# Estimates from a network trained on simulations for real and hypothetical materials (not simulated directly)

Q: What does ML-r2SCAN meta-GGA give for a (10-1)-oriented surface of CaInPd6 (space group C2)?
A: The γ_surf is 1.30 J/m².